Surrogate-model predictions

estimated r²SCAN predicts that Au_i migration in zinc-blende ZnTe (q = -1) has a migration barrier of 0.71 eV.
ML-HSE06 gives Pt_i migration in rock-salt magnesium oxide (q = +2) a migration barrier of 1.42 eV.
ML-predicted HSE06 gives Re_i migration in diamond-cubic germanium (q = +1) a migration barrier of 1.04 eV.
estimated r²SCAN predicts that Ni_i migration in anatase titanium dioxide (q = +1) has a migration barrier of 0.78 eV.
ML-r²SCAN predicts that Hf_i migration in zinc-blende gallium antimonide (q = 0) has a migration barrier of 1.3 eV.
ML-estimated HSE06 predicts that Cr migration by the interstitial mechanism in Si (Fd-3m) (diamond-cubic, charge +2) has a migration barrier of 0.91 eV.
ML-r²SCAN gives W_i migration in 3C-silicon carbide (q = +2) a migration barrier of 2.2 eV.
ML-predicted HSE06 predicts that S_i migration in zinc-blende aluminum arsenide (q = 0) has a migration barrier of 1.19 eV.
ML-predicted r²SCAN gives vacancy-mediated Mo diffusion on the C sublattice in rock-salt tantalum carbide a migration barrier of 4.16 eV.
ML-r²SCAN gives Fe_i migration in ordered zinc-blende In0.5Ga0.5As (q = 0) a migration barrier of 0.33 eV.
ML-predicted r²SCAN gives Mn_i migration in cuprite cuprous oxide (q = +4) a migration barrier of 0.76 eV.
ML-estimated r²SCAN gives Ti_i migration in β-silicon nitride (q = 0) a migration barrier of 0.66 eV.